The germanium–molybdenum anti-site defect pair in MoGe2 (molybdenum germanide) (Pnma) (charge: 0) was studied in ML-r2SCAN, where its close anti-site pair energy equals 4.10 eV.